Surrogate-model predictions

| compound | symmetry | system | functional | remark | result |
|---|---|---|---|---|---|
| wurtzite AlN | P63mc | Fe on Al's site next to Zn on Al's site | ML-HSE06 | shallow levels aren't counted | transition level below conduction band (+1/0) 5.37 eV |
| monoclinic ZrO2 | P21/c | Ba on Zr's site next to Hf on Zr's site | surrogate HSE06 | shallow levels aren't counted | transition level below conduction band (0/-2) 3.62 eV |
| hexagonal La2O3 | P-3m1 | C on La's site next to N on O's site | ML-HSE06 | - | binding energy (positive if they attract) (Fermi level at mid-gap) 1.16 eV |
| alpha-quartz GeO<sub>2</sub> | P3<sub>1</sub>21 | lutetium–vacancy defect pair (LuGe–VGe) | estimated HSE06 | - | binding energy (positive if they attract) (Lu_Ge(+1) + v_Ge(0) → Lu_Ge–v_Ge(+1)) 3.51 eV |
| cubic diamond (C) | - | sulfur–oxygen defect pair (S<sub>C</sub>–O<sub>i</sub>) | ML-predicted HSE06 | - | binding energy (positive if they attract) (Fermi level at the valence band's top) 0.27 eV |
| zinc-blende InP | F-43m | arsenic–niobium defect pair (AsIn–NbIn) | estimated HSE06 | - | binding energy (positive if they attract) (Fermi level at mid-gap) 0.16 eV |
| monoclinic HfO2 | P21/c | Ta on Hf's site next to interstitial Li | ML-HSE06 | - | binding energy (positive if they attract) (Fermi level at mid-gap) -0.13 eV |
| MgO | Fm-3m | boron–copper defect pair (BMg–CuMg) | ML-estimated HSE06 | - | binding energy (positive if they attract) (B_Mg(+1) + Cu_Mg(0) → B_Mg–Cu_Mg(+1)) 0.62 eV |